Machine-learning estimates, not calculations

monoclinic HfO2 (P21/c), substitutional Nb on the Hf site directly beside a single Hf interstitial; estimated HSE06 (remark: shallow levels aren't counted); ε(-1/-2) − E_V: 5.42 eV